Surrogate-model predictions

compound	system	theory	remark	result
4H-SiC	nearest-neighbor pair of Zn in place of one Si atom and N at a Si site	ML-estimated HSE06	shallow levels aren't counted	location of ε(0/-1) above the valence band edge 0.67 eV
rutile GeO2	Hf on Ge's site next to interstitial Ni	ML-HSE06	-	binding energy at E_F = mid-gap 0.11 eV
bixbyite In2O3	vacant In site adjacent to the Ni_In substitutional defect	estimated HSE06	-	binding energy (positive if they attract) (Ni_In(+1) + v_In(0) → Ni_In–v_In(+1)) 1.06 eV
alpha-quartz SiO2	complex of substitutional nitrogen on the oxygen sublattice and an extra, interstitial silicon atom	ML-predicted HSE06	shallow levels aren't counted	location of ε(+2/+1) above the valence band edge 1.19 eV